The following values are all machine-learning estimates of the named functional's results, rather than calculations or measurements. Some random noise has been added.

Q: What is the ML-predicted r2SCAN meta-GGA segregation energy for Ge on a host lattice site at the interface between amorphous Ta0.7La0.3O2.2 and Si (001) (remark: an idealized interface; a learned potential made the glass)? A: 0.23 eV.
System: an interstitial Na atom at an interface site in the LaRh2/Ge (110) stack (remark: an idealized interface); functional: ML-predicted r2SCAN meta-GGA; best-site segregation energy: -1.2 eV.
The predicted segregation energy (energy change on moving the dopant from inside the semiconductor to its most stable interface site) for interstitial W where amorphous Si0.9Ge0.1O2 meets Si (001) (remark: an idealized interface; a learned potential made the glass), using ML-predicted r2SCAN meta-GGA, is 0.2 eV.
ML-predicted r2SCAN meta-GGA predicts the segregation energy for substitutional Al on the Si site at the buried interface of Nb3Rh-covered Si (110) (remark: an idealized interface) to be -1.4 eV.
At the ML-predicted r2SCAN meta-GGA level, the dopant segregation energy (best interface site relative to the semiconductor interior, negative if the interface is preferred) for the Ag interstitial at the SiGe (110) face beneath a layer of Zr5Ge3 (remark: an idealized interface) is -2.5 eV.
For a system consisting of a single Sn atom replacing Si at the interface that Si (001) forms with Cd (remark: an idealized interface), the ML-predicted r2SCAN meta-GGA segregation energy (best interface site versus semiconductor bulk, negative values favour pile-up) is -1.1 eV.
[ML-predicted r2SCAN meta-GGA] The segregation energy (energy change on moving the dopant from inside the semiconductor to its most stable interface site) for the Co interstitial located at the Ge (110)/HfSi2 (C49) boundary (remark: an idealized interface) is -3.6 eV.
Q: What is the ML-predicted r2SCAN meta-GGA interfacial segregation energy (energy at the preferred interface site, taking the semiconductor interior as zero) for the Ag interstitial at the interface of PtGe2 on Ge (111) (remark: an idealized interface)? A: about -1.5 eV.
